Surrogate-model predictions (not calculations)

Calculations on amorphous Si–B–Y–O (18.2 at.% Si, 15.3 at.% B, 2.9 at.% Y and 63.6 at.% O) with ML-r²SCAN+rVV10 (remark: a learned potential made the glass) yield a mass density ρm of 2.35 g/cm³.
With ML-r²SCAN+rVV10 with HSE06 band edges, we obtain for the Fm-3m K2PtCl6(110)/P4_2/nmc Zn3P2(100) interface, lattice match 2 a valence band offset ΔEv (positive if lower in the substrate) of -2.20 eV.
With ML-HSE, we obtain for Ba8GeMo7O32 (No. 3) an ε∞ of 3.22.
Calculations on Al4CaGe3O13 (No. 173) with ML-r²SCAN yield an isotopically pure average lattice thermal conductivity at 300 K (r2SCAN, BTE) of 4.2 W/m-K.